Estimates for ideal, clean interfaces

Pm3̄m TiTc (100) grown on F4̄3m GaAs (100) / ML-estimated r2SCAN+rVV10 (remark: this method failed a lab check: work of separation) / W_sep 3.35 J m⁻²
P6/mmm YB₂ (101̄0) grown on Pnma PdSi (101) / ML-estimated r2SCAN+rVV10 / W_sep 3.23 J m⁻²
Fm3̄m Pd (100) grown on Cmcm YGe₃ (010) / ML-estimated r2SCAN+rVV10 / W_sep 4.81 J m⁻²
P4₂/mnm Ti₂N (110) grown on P6₃/mmc GaS (0001) / ML-estimated r2SCAN+rVV10 (remark: this method failed a lab check: work of separation) / W_sep 2.55 J m⁻²
Fm-3m Ag(111) on P6/mmm ThNi2(10-10) / ML-estimated r2SCAN+rVV10 / W_sep 2.48 J m⁻²
Immm V₃B₄ (110) grown on P4/nmm ThOSe (001) / ML-estimated r2SCAN+rVV10 (remark: this method failed a lab check: work of separation) / W_sep 1.07 J m⁻²
Pb (001) on W₂C (111) / ML-estimated r2SCAN+rVV10 (remark: this method has passed no lab check, and failed one on pairs that react) / W_sep 2.02 J m⁻²
P6/mmm YSi2(11-20) on I4/mcm Nb5Si3(110) / ML-estimated r2SCAN+rVV10 / W_sep 3.34 J m⁻²
Cmcm YSi (001) grown on Pm3̄m ErMg (100) / ML-estimated r2SCAN+rVV10 / W_sep 2.06 J m⁻²
P6₃/mmc MoTe₂ (0001) grown on F4̄3m BAs (110) / ML-estimated r2SCAN+rVV10 / W_sep 0.3 J m⁻²
Im3̄m Mo (110) grown on Pnma Ca₃SiO (110) / ML-estimated r2SCAN+rVV10 (remark: this method failed a lab check: work of separation) / W_sep 1.97 J m⁻²
Fm3̄m ScAs (100) grown on R3̄m LiRhO₂ (101̄4) / ML-estimated r2SCAN+rVV10 (remark: this method failed a lab check: work of separation) / W_sep 1.79 J m⁻²